| compound | symmetry | method | reflectance trough wavelength [nm] |
|---|---|---|---|
| CuLaSb2 | P4/nmm | ML-r2SCAN meta-GGA | 566 |
| ordered Sc3PtSe1.5Te0.5 | C2/m | ML-r2SCAN meta-GGA | 581 |
| Pt2Pd4In2LiBa18 | R-3m | ML-r2SCAN meta-GGA | 436 |
| Cu2CaLaSi2 | P-3m1 | ML-r2SCAN meta-GGA | 438 |
| Ir6RuW | P4/mmm | ML-r2SCAN meta-GGA | 589 |
| Pd2Ru3Sr2B4 | Fmmm | ML-r2SCAN meta-GGA | 470 |
| AgPd4Te8 | F-43m | ML-r²SCAN+rVV10 | 526 |
| RuSr4NO2F3 | I4mm | ML-r2SCAN meta-GGA | 484 |
| ZnLa7Si2Te4S | P4/mmm | ML-r²SCAN+rVV10 | 549 |
| Hf3Zr3VFeCo4 | P4/mmm | ML-r2SCAN meta-GGA | 575 |
| RhCoV2 | I4/mmm | ML-r2SCAN meta-GGA | 496 |
| Co2NaSe2 | I4/mmm | ML-r2SCAN meta-GGA | 481 |
| Y5ZrRu6 | I4/mmm | ML-r2SCAN meta-GGA | 435 |
| Y2MnZn16 | R3m | ML-r2SCAN meta-GGA | 581 |
| PtIr2Co6Al9Sc9 | Pm-3m | ML-r2SCAN meta-GGA | 515 |
| NiFeGa2SrC | P4/mmm | ML-r2SCAN meta-GGA | 504 |